In0.125Ga0.875As–In0.3125Al0.4375Ga0.25As0.625P0.375 heterointerface, strained to GaAs (001)
functional: ML-HSE06 with spin–orbit coupling
remark: this method failed a lab check
CBO (second layer − the first layer): 0.43 eV

Zn0.3125Mg0.6875S0.625Se0.375/AlAs on GaAs(001)
functional: ML-HSE06 with spin–orbit coupling
remark: this method failed a lab check
CBO (second layer − the first layer): -0.04 eV

GaAs0.75Sb0.25–AlAs0.625Sb0.375 heterointerface, strained to InP (001)
functional: ML-HSE06 with spin–orbit coupling
remark: this method failed a lab check
CBO (second layer − the first layer): 0.50 eV

In0.125Al0.875As0.5Sb0.5–Ge heterointerface, strained to GaAs (110)
functional: ML-HSE06 with spin–orbit coupling
remark: this method failed a lab check
CBO (second layer − the first layer): 0.25 eV

Cd0.125Zn0.875O–In0.0625Ga0.9375N heterointerface, strained to ZnO (0001)
functional: ML-HSE06 with spin–orbit coupling
remark: this method failed a lab check
CBO (second layer − the first layer): 0.45 eV

AlAs–In0.125Al0.5Ga0.375As0.25Sb0.75 heterointerface, strained to InP (001)
functional: ML-HSE06 with spin–orbit coupling
remark: this method failed a lab check
CBO (second layer − the first layer): 0.42 eV

MgS0.75Te0.25/In0.875Ga0.125As0.0625P0.9375 on GaAs(001)
functional: ML-HSE06 with spin–orbit coupling
remark: this method failed a lab check
CBO (second layer − the first layer): -0.74 eV

InAs/InAs0.4375P0.5625 on InP0.8125Sb0.1875(110)
functional: ML-HSE06 with spin–orbit coupling
remark: this method failed a lab check
CBO (second layer − the first layer): 0.19 eV

Al0.625Ga0.375As0.625P0.375–In0.1875Ga0.8125As0.625P0.375 heterointerface, strained to In0.75Ga0.25As0.0625P0.9375 (001)
functional: ML-HSE06 with spin–orbit coupling
remark: this method failed a lab check
CBO (second layer − the first layer): -0.20 eV

Zn0.9375Cd0.0625S0.375Te0.625–Al0.5Ga0.5As0.5Sb0.5 heterointerface, strained to InP (001)
functional: ML-HSE06 with spin–orbit coupling
remark: this method failed a lab check
CBO (second layer − the first layer): 0.19 eV

CdS0.3125Se0.6875–ZnTe heterointerface, strained to ZnTe (001)
functional: ML-HSE06 with spin–orbit coupling
remark: this method failed a lab check
CBO (second layer − the first layer): 1.36 eV

Al0.25Ga0.75As0.9375Sb0.0625–Ge heterointerface, strained to GaAs (001)
functional: ML-HSE06 with spin–orbit coupling
remark: this method failed a lab check
CBO (second layer − the first layer): -0.13 eV

In0.4375Ga0.5625P–Si heterointerface, strained to GaAs (001)
functional: ML-HSE06 with spin–orbit coupling
remark: this method failed a lab check
CBO (second layer − the first layer): -0.77 eV

CdS0.6875Te0.3125/AlSb on GaSb(110)
functional: ML-HSE06 with spin–orbit coupling
remark: this method failed a lab check
CBO (second layer − the first layer): 1.18 eV

GaAs0.6875Sb0.3125–AlAs0.9375P0.0625 heterointerface, strained to Ge (110)
functional: ML-HSE06 with spin–orbit coupling
remark: this method failed a lab check
CBO (second layer − the first layer): -0.04 eV

In0.8125Al0.1875As–In0.5Al0.5As0.0625P0.9375 heterointerface, strained to Al0.4375Ga0.5625As (110)
functional: ML-HSE06 with spin–orbit coupling
remark: this method failed a lab check
CBO (second layer − the first layer): 0.49 eV